Surrogate-model predictions

ML-predicted r²SCAN+rVV10 run on P63/mmc Ta2AlC(0001) on P63/mmc Ti(10-11) finished: separation work = 5.25 J/m^2
ML-predicted r²SCAN+rVV10 run on Fm-3m LaH2(110) on R-3m PdCoO2(01-12) finished: separation work = 2.08 J/m^2
ML-predicted r²SCAN+rVV10 run on trigonal Sb2Te(0001)/orthorhombic Y3TaO7(110) stack (remark: this method failed a lab check: work of separation) finished: separation work = 0.39 J/m^2
ML-predicted r²SCAN+rVV10 run on body-centered cubic W(111)/D019 Ti3Al(10-10) stack finished: separation work = 5.08 J/m^2
ML-predicted r²SCAN+rVV10 run on P-3m1 Co2AlSi2(0001) on Fm-3m K2PtCl6(110) (remark: this method failed a lab check: work of separation) finished: separation work = 0.4 J/m^2
ML-predicted r²SCAN+rVV10 run on monoclinic Ni5Ge3(100)/cubic V3Sn(111) stack finished: separation work = 4.39 J/m^2
ML-predicted r²SCAN+rVV10 run on Fd-3m PrMg2(110) on Fm-3m NaI(100) (remark: this method failed a lab check: work of separation) finished: separation work = 0.46 J/m^2
ML-predicted r²SCAN+rVV10 run on AgMg(110) on top of 4H-structured SiC(11−20) (remark: this method failed its lab check) finished: ideal work of separation (W_sep) = 2.02 J/m^2